| crystal | space group | system | functional | ionization potential [eV] |
|---|---|---|---|---|
| BaCuO2(O2) | P-1, #2 | (001)-oriented surface, from the bulk band edges | ML-DFT-HSE06 | 5.64 |
| CsPbSn(110) slab | I-42m, #121 | from the bulk band edges | ML-DFT-r2SCAN | 2.84 |
| ScTaCo2Bi2(010) slab | Pmn2_1, #31 | from the bulk band edges | ML-DFT-HSE06 | 4.05 |
| Sr2HfGeO6(311) slab | Fm-3m, #225 | from the bulk band edges | ML-DFT-HSE06 | 6.54 |
| RbO3 | P21/c | (011) surface, from the bulk band edges | ML-DFT-HSE06 | 6.04 |
| Ba4Ti3S10 | I4/mmm | (100) surface, from the bulk band edges | ML-r²SCAN+rVV10 | 4.97 |
| SbAl(BO3)2(10-1) slab | C2, #5 | from the bulk band edges | ML-DFT-HSE06 | 8.62 |
| Ba11InSb9 | Iba2 | (010) surface, from the bulk band edges | ML-DFT-HSE06 | 3.43 |
| Na4Si3Ge2O12(01-11) slab | P-3m1, #164 | from the bulk band edges | ML-DFT-r2SCAN | 6.42 |
| Ca3BeNb2O9 | P-3m1 | (01-12) surface, from the bulk band edges | ML-DFT-r2SCAN | 6.19 |
| BiInS3(100) slab | Ama2, #40 | from the bulk band edges | ML-DFT-HSE06 | 6.52 |
| ordered Mg2Sn0.75Si0.25(310) slab | Pm-3m, #221 | from the bulk band edges | ML-DFT-r2SCAN | 3.78 |